{"formula": "GeSi2N4", "sg": "P63/m, hexagonal", "case": "silicon diffusion via vacancies, ion charge: 2, path: the easiest", "xc": "ML-HSE06 on a learned potential's paths", "migration barrier [eV]": 2.60}
{"formula": "β-In2O3/β-Al0.75Ga1.25O3 heterojunction (substrate: β-Al0.75Ga1.25O3(010))", "xc": "an ML model of a dielectric-dependent hybrid + SOC", "remark": "this method failed a lab check", "conduction band step from β-In2O3 to β-Al0.75Ga1.25O3 [eV]": 2.33}